ML-HSE06 on a learned potential's paths predicts that Mg migration by the vacancy mechanism in Mg3N2O8 in Cmce (charge: 2, path: the easiest) has a migration barrier of 1.22 eV. ML-HSE06 on a learned potential's paths predicts that Se_i migration in cubic CdSe4Zn3 in P-43m, no. 215 (path: the easiest) has a migration barrier of 0.37 eV. ML-r2SCAN on a learned potential's paths predicts that As_i migration in triclinic As2BiO6P in P-1, no. 2 (ion charge: 1, path: the easiest) has a migration barrier of 0.54 eV. ML-r2SCAN on a learned potential's paths gives vacancy-mediated Cs self-diffusion in monoclinic Cs13NaO35Re8 in C2/m, no. 12 (ion charge: 2, path: the easiest) a migration barrier of 0.67 eV. ML-r2SCAN on a learned potential's paths predicts that Zn migration by the interstitial mechanism in TmNiZn4 in Cmcm (path: the easiest) has a migration barrier of 0.12 eV. ML-HSE06 on a learned potential's paths gives vacancy-mediated S self-diffusion in rhombohedral BiLi3S3 in R-3, no. 148 (ion charge: 2, path: the easiest) a migration barrier of 0.91 eV. ML-r2SCAN on a learned potential's paths gives vacancy-mediated Fr self-diffusion in tetragonal FrInO2 in I-42d, no. 122 (ion charge: 3, path: the easiest) a migration barrier of 0.84 eV. ML-r2SCAN on a learned potential's paths gives vacancy-mediated N self-diffusion in hexagonal N3RuTa4 in P-6m2, no. 187 (path: the easiest) a migration barrier of 3.30 eV. ML-r2SCAN on a learned potential's paths predicts that vacancy-mediated Si self-diffusion in orthorhombic Si8TiZr7 in Pnma, no. 62 (path: the easiest) has a migration barrier of 0.94 eV. ML-HSE06 on a learned potential's paths gives vacancy-mediated O self-diffusion in tetragonal GeO24Sr8Ti7 in I4mm, no. 107 (ion charge: -2, path: the easiest) a migration barrier of 0.63 eV. ML-HSE06 on a learned potential's paths gives vacancy-mediated O self-diffusion in monoclinic C12H21NO3S in P2_1, no. 4 (ion charge: -2, path: the easiest) a migration barrier of 1.13 eV. ML-HSE06 on a learned potential's paths predicts that vacancy-mediated In self-diffusion in tetragonal In2Po4Ra in I422, no. 97 (ion charge: 2, path: the easiest) has a migration barrier of 0.89 eV.